Rough figures, taken from calculations and perturbed at random

## 4H-SiC in P63mc, As on Si's site next to interstitial O
approximate hybrid DFT (HSE06) results
pairing energy (n-type limit, EF = Ec, isolated defects minus complex): 1 eV

## molybdenite (MoS2) in P63/mmc, carbon-chlorine pair (C_S–Cl_S)
approximate hybrid DFT (HSE06) results
pairing energy (C_S (q = -1) + Cl_S (q = +1) → (C_S–Cl_S) (q = 0), isolated defects minus complex): 0.72 eV

## wurtzite GaN in P63mc, Mn on Ga's site next to interstitial H
approximate hybrid DFT (HSE06) results
pairing energy (Mn_Ga (q = -1) + H_i (q = +1) → (Mn_Ga–H_i) (q = 0), isolated defects minus complex): 1.12 eV

## monoclinic ZrO2 in P21/c, gallium-germanium pair (Ga_Zr–Ge_Zr)
approximate hybrid DFT (HSE06) results
pairing energy (neutral defects, isolated defects minus complex): 0.17 eV

## gallium arsenide (GaAs), tin-vacancy pair (Sn_Ga–V_Ga)
approximate hybrid DFT (HSE06) results
remark: Sn_Ga–v_Ga can rearrange into a lower defect; v_Ga can rearrange into a lower defect
pairing energy (EF = Ev + Eg/2, isolated defects minus complex): 0.77 eV

## C in Fd-3m, Al on C's site next to P on C's site
approximate hybrid DFT (HSE06) results
pairing energy (Al_C (q = -1) + P_C (q = +1) → (Al_C–P_C) (q = 0), isolated defects minus complex): -0.47 eV

## alpha-Al2O3, yttrium-zinc pair (Y_Al–Zn_Al)
approximate hybrid DFT (HSE06) results
pairing energy (neutral defects, isolated defects minus complex): 0.6 eV

## ZrSiO4 in I41/amd, N on O's site next to N on O's site
approximate hybrid DFT (HSE06) results
remark: the host may rearrange around N_O–N_O(+3)
pairing energy (N_O (q = +1) + N_O (q = +2) → (N_O–N_O) (q = +3), isolated defects minus complex): 3.77 eV

## monoclinic indium gallium zinc oxide (InGaZnO4) in P2/m, magnesium-zinc pair (Mg_Zn–Zn_Ga), alloy with ordered site occupancy
approximate hybrid DFT (HSE06) results
pairing energy (Mg_Zn (q = 0) + Zn_Ga (q = -1) → (Mg_Zn–Zn_Ga) (q = -1), isolated defects minus complex): 0.17 eV

## zinc-blende Si0.5Ge0.5, phosphorus-phosphorus pair (P_Si–P_Si), alloy with ordered site occupancy
approximate hybrid DFT (HSE06) results
remark: P_Si–P_Si can rearrange into a lower defect; P_Si(+1) can rearrange into a lower defect
pairing energy (neutral defects, isolated defects minus complex): -0.49 eV

## hafnon (HfSiO4), nitrogen-vacancy pair (N_O–V_O)
approximate hybrid DFT (HSE06) results
pairing energy (neutral defects, isolated defects minus complex): 1.1 eV

## cadmium telluride (CdTe), bromine-vacancy pair (Br_Te–V_Cd)
approximate hybrid DFT (HSE06) results
pairing energy (Br_Te (q = +1) + V_Cd (q = -2) → (Br_Te–V_Cd) (q = -1), isolated defects minus complex): 0.9 eV

## α-quartz SiO2 in P3221, hafnium-lithium pair (Hf_Si–Li_i)
approximate hybrid DFT (HSE06) results
pairing energy (neutral defects, isolated defects minus complex): 0.59 eV

## o-HfO2 in Pca21, zirconium-oxygen pair (Zr_Hf–O_i)
approximate hybrid DFT (HSE06) results
pairing energy (Zr_Hf (q = 0) + O_i (q = 0) → (Zr_Hf–O_i) (q = 0), isolated defects minus complex): 0.02 eV

## h-BN, oxygen-vacancy pair (O_N–V_N)
approximate hybrid DFT (HSE06) results
remark: O_N–v_N(+1) has rearranged away from the named sites; O_N–v_N can rearrange into a lower defect
pairing energy (O_N (q = +1) + V_N (q = 0) → (O_N–V_N) (q = +1), isolated defects minus complex): 0.23 eV

## monoclinic ordered Hf0.5Zr0.5O2 in Pc, gallium-tungsten pair (Ga_Hf–W_Hf), alloy with ordered site occupancy
approximate hybrid DFT (HSE06) results
remark: a level of Ga_Hf–W_Hf may be missing
pairing energy (Ga_Hf (q = -1) + W_Hf (q = +2) → (Ga_Hf–W_Hf) (q = +1), isolated defects minus complex): 0.54 eV